We used a machine-learned model to estimate what the named method would give for every value below; these are not calculations or measurements. Some random noise has been added.

We report the ML-predicted HSE06 interstitial trapping energy for the vacancy-dopant cluster Be4V in germanium with one O atom in an interstitial position attached (remark: all defects neutral) as 3.9 eV.
When Mg(0001) on B-ended ScB2(11-21) (aluminium diboride structure) with O at a dose of 1.4e15 cm^-2 where the two meet (remark: this method has passed no lab check, and failed one on pairs that react) is treated with ML-predicted r2SCAN+rVV10, the relaxed work of separation (cost per unit area of detaching the film, with the impurity on the more favourable face) is about 2.5 J/m².
Using ML-predicted r2SCAN, we find that the interfacial segregation energy for a single Sn atom replacing Si at the buried interface of VIr-covered Si(111) (remark: an idealized interface) is -0.46 eV.
Within the ML-predicted HSE06 approximation, the defect-pair binding energy for the 1NN complex of the Ba_Ga substitutional defect with the Mg-on-In substitution in InGaZnO4 (remark: all defects neutral) takes the value 0.5 eV.
The ML-predicted HSE06 binding energy (separated minus paired, all defects neutral) for one W atom in place of a host Si atom adjacent to P on the Si sublattice in Si is about 1.9 eV.
For the interface between Co(0001) and Ta3N5(011) (pseudobrookite structure) containing B at a coverage of 0.62 ML (remark: this method failed its lab check), the relaxed separation work expected from ML-predicted r2SCAN+rVV10 is 2.4 J/m².
Checked the ML-predicted r2SCAN segregation energy (energy change on moving the dopant from inside the semiconductor to its most stable interface site) for an interface between YGe and Si(111) containing a single C interstitial (remark: an idealized interface) and got -1.94 eV.
In ML-predicted HSE06, the trap binding energy (last interstitial only, all species neutral, positive if trapped) associated with an interstitial Nb atom added to a monovacancy with one S substituted in its first shell in silicon is about 2.96 eV.
For SiGe, ordered as zinc blende (the real alloy is random) with an extra S atom between lattice sites sitting right next to an interstitial Mn atom, the neutral-pair binding energy (positive when the pair is more stable than its separate neutral parts) expected from ML-predicted HSE06 is 0.84 eV.
Next is the Y/Ge(001) interface with one Au atom in an interstitial position (remark: an idealized interface), where ML-predicted r2SCAN puts the segregation energy (dopant energy at the best interface site minus that inside the semiconductor) at -2.9 eV.
